Properties predicted by machine learning for materials that may not exist.

Formula	Symmetry	Functional	Predicted bandgap [eV]
Ni2CuP2	Cmcm	ML-DFT (r2SCAN)	0.00